* amorphous Ti46Ta38Zr16 oxide: ML-r2SCAN with HSE06's shift (remark: a learned potential made the glass; this method failed a lab check) predicted Tauc gap 4.2 eV